Values estimated by a neural network for possibly hypothetical materials (not calculations).

Compound & Method & Result \\
\hline
monolayer ZrS3 on Bi(01-12) & ML-r²SCAN+rVV10 & unrelaxed interfacial cleavage energy 0.33 J/m^2 \\
CuAu(101)/B-type pentoxide-structured Nb$_{2}$O$_{5}$(110) stack & ML-r²SCAN+rVV10 with HSE06 band edges & n-type SBH 1.39 eV \\